Neural-network predictions for known or invented materials:

| Compound | Space group | System | Method | Remark | Result |
|---|---|---|---|---|---|
| 1L-MoSe$_{2}$ in contact with Ir(111) | - | - | ML-r2SCAN+rVV10 with HSE06 band edges | this method failed a lab check | electron barrier 0.90 eV |
| NiNbTi | Fmmm, no. 69 | (133)-oriented surface | ML-r2SCAN | - | surface energy 2.35 J/m² |